ML estimates for possibly hypothetical materials (not simulated directly):

[an ML model of a learned potential] amorphous Si0.55Ta0.27Y0.18O1.022N0.682: density = 4.89 g/cm³
[an ML model of a learned potential] amorphous Ga10Ge19Sb20Se51: density = 4.99 g/cm³
[an ML model of a learned potential] amorphous Si0.69Ta0.31O1.386N0.513: density = 4.16 g/cm³
[an ML model of a learned potential] amorphous Si67La18Ti15 oxide: density = 3.14 g/cm³
[an ML model of a learned potential] amorphous 58.3La2O3·15.7Al2O3·26.1SiO2: density = 5.26 g/cm³
[an ML model of a learned potential] amorphous Si0.53Al0.47O1.489N0.184: density = 2.59 g/cm³
[an ML model of a learned potential] amorphous Sb18Si6Te56S20: density = 5.09 g/cm³
[an ML model of a learned potential] amorphous Ga25Bi22Ge16S37: density = 4.62 g/cm³
[an ML model of a learned potential] amorphous 65.8Al2O3·29.1SiO2·5.1Y2O3: density = 2.97 g/cm³
[an ML model of a learned potential] amorphous Mg55Fe45 oxide: density = 3.60 g/cm³
[an ML model of a learned potential] amorphous 26.4Al2O3·50SiO2·16.4La2O3·7.1SrO: density = 3.67 g/cm³
[an ML model of a learned potential] amorphous Si0.73Y0.18Sc0.09O1.012N0.569: density = 3.25 g/cm³
[an ML model of a learned potential] amorphous 83.7SiO2·8.7La2O3·7.6MgO: density = 2.94 g/cm³
[an ML model of a learned potential] amorphous Al26As15Te59: density = 4.83 g/cm³
[an ML model of a learned potential] amorphous Y0.57Ge0.43O0.912N0.535: density = 4.81 g/cm³
[an ML model of a learned potential] amorphous Si85Sc15 oxide: density = 2.33 g/cm³
[an ML model of a learned potential] amorphous 84.3SiO2·14.2SrO·1.5Ta2O5: density = 2.70 g/cm³
[an ML model of a learned potential] amorphous S82Y10Al8 oxynitride with 23% N: density = 3.23 g/cm³
[an ML model of a learned potential] amorphous Si0.65Al0.3La0.05O0.99N0.557: density = 2.98 g/cm³
[an ML model of a learned potential] amorphous Ge38Si11Se51: density = 4.25 g/cm³
[an ML model of a learned potential] amorphous 60Y2O3·27.2MgO·12.8SiO2: density = 4.62 g/cm³
[an ML model of a learned potential] amorphous Ga4Sb9Te22Se65: density = 4.87 g/cm³
[an ML model of a learned potential] amorphous Te85Se15: density = 5.69 g/cm³
[an ML model of a learned potential] amorphous Si0.56La0.31Sc0.13O0.946N0.556: density = 4.26 g/cm³